Calculated results with some random noise added

| Compound | Symmetry | Case | Functional | Remark | Result |
|---|---|---|---|---|---|
| bixbyite Sc2O3 | - | Si_Sc substitutional defect next to one H atom in an interstitial position | approximate HSE06 | - | transition level above valence band (0/-2) 5.15 eV |
| baddeleyite-type HfO2 | - | Ca_Hf-N_O pair | approximate HSE06 | the host may rearrange around Ca_Hf–N_O(+5); Ca_Hf–N_O(+5) may not be converged; the host may rearrange around Ca_Hf–N_O(+4); Ca_Hf–N_O(+4) may not be converged | depth of the +5/+4 level below the CBM 5.52 eV |
| HfZrO4 | Pc | Ta on Hf's site next to a vacancy of O, an ordered alloy | approximate HSE06 | - | binding energy of the neutral pair 0.85 eV |
| 4H-SiC | - | P on Si's site next to a vacancy of C | approximate HSE06 | - | complex binding energy, P_Si(+1) + v_C(-1) → P_Si–v_C(0) 1.27 eV |
| zinc-blende GaAs | - | nearest-neighbor pair of a Si_Ga substitution and N on the As site | approximate HSE06 | - | binding energy (positive if they attract) (N_As(0) + Si_Ga(+1) → N_As–Si_Ga(+1)) -0.12 eV |
| wurtzite GaN | - | Al interstitial, q = +1 | approximate r2SCAN | - | hopping barrier for long-range diffusion (within the (0 0 1) plane) 1.02 eV |